Task: estimate the ML-r²SCAN result for TaNbMoRh (F-43m).
Answer: interband imaginary permittivity ε″ at 1 eV 38

Q: What does ML-r²SCAN give for Ag4In (Imma)?
A: The interband imaginary permittivity ε″ at 1 eV is 28.

Q: What does ML-r²SCAN give for ordered PtSn0.5Ge0.5 (P-6m2)?
A: The interband imaginary permittivity ε″ at 1 eV is 17.

Q: What does ML-r²SCAN give for KAu3Ge2 (Cmcm)?
A: The interband imaginary permittivity ε″ at 1 eV is 26.

Q: What does ML-r²SCAN give for CaRh2Ga (R-3m)?
A: The interband imaginary permittivity ε″ at 1 eV is 46.

Q: What does ML-r²SCAN give for Zn18NiRh3Au2 (P4/mmm)?
A: The interband imaginary permittivity ε″ at 1 eV is 34.

Task: estimate the ML-r²SCAN+rVV10 result for Ba3Ti2InWO11 (Imm2).
Answer: interband imaginary permittivity ε″ at 1 eV 0.45

Task: estimate the ML-r²SCAN+rVV10 result for NbPdS5 (Cmcm).
Answer: interband imaginary permittivity ε″ at 1 eV 15

Q: What does ML-r²SCAN give for Y2Pt9La16 (Immm)?
A: The interband imaginary permittivity ε″ at 1 eV is 36.

Q: What does ML-r²SCAN give for Y3Cu3In8 (I-43m)?
A: The interband imaginary permittivity ε″ at 1 eV is 46.

Task: estimate the ML-r²SCAN result for La2Ni10SnPd (P4/mbm).
Answer: interband imaginary permittivity ε″ at 1 eV 47

Task: estimate the ML-r²SCAN result for Sc2Pt2Ge3 (Cmcm).
Answer: interband imaginary permittivity ε″ at 1 eV 22

Task: estimate the ML-r²SCAN result for WNiB2 (P63/mmc).
Answer: interband imaginary permittivity ε″ at 1 eV 37

Task: estimate the ML-r²SCAN result for Y3AuAl3Cu2 (I4mm).
Answer: interband imaginary permittivity ε″ at 1 eV 32

Q: What does ML-r²SCAN give for Sc3Ir4Al (R-3m)?
A: The interband imaginary permittivity ε″ at 1 eV is 60.

Q: What does ML-r²SCAN give for Hf2InC (P63/mmc)?
A: The interband imaginary permittivity ε″ at 1 eV is 20.

Q: What does ML-r²SCAN give for CaCdPb (P-62m)?
A: The interband imaginary permittivity ε″ at 1 eV is 22.

Q: What does ML-r²SCAN give for BaCaRu2Si2 (P4mm)?
A: The interband imaginary permittivity ε″ at 1 eV is 23.

Task: estimate the ML-r²SCAN result for NiPd2Ga3 (P4/mmm).
Answer: interband imaginary permittivity ε″ at 1 eV 8

Q: What does ML-r²SCAN give for VW8Mo4 (R-3m)?
A: The interband imaginary permittivity ε″ at 1 eV is 29.

Q: What does ML-r²SCAN+rVV10 give for BSb3 (Cmcm)?
A: The interband imaginary permittivity ε″ at 1 eV is 36.

Task: estimate the ML-r²SCAN result for La9Ga6Cu14Sn4 (C2/m).
Answer: interband imaginary permittivity ε″ at 1 eV 34

Q: What does ML-r²SCAN give for Mg2Zr9Ga (P4/mmm)?
A: The interband imaginary permittivity ε″ at 1 eV is 50.

Q: What does ML-r²SCAN give for Sr5Al9 (R-3m)?
A: The interband imaginary permittivity ε″ at 1 eV is 31.